Estimates, from a fitted model

ML-estimated compression modulus [GPa]:
ZrFeI4: 16
Al3Ge: 74
Ti2Si3 (Cmcm): 140
Cu3Mg (Fm-3m): 100
Ag2PdSe2: 68
Ba2CoGe3: 42
V5Sn: 160
CaMg2Sb4As2: 40
YSP: 90
Y2Pd (P6_3/mmc): 68
HoNbS4: 78
Ag2S3: 32
Ba7Zr3Cl6O10: 58
Er4Zn6Si4Ge3O26: 130
Y2Tc2O7: 190
IrWO4: 260
AuBr2 (P-1): 15
MgGa3: 55
SnMo6S7.2O0.8: 80
Si5Pt4: 190
F2: 4.0
HgSe0.52S0.48: 54
TlAl4P12: 62
Sr0.15Ca0.85N6: 45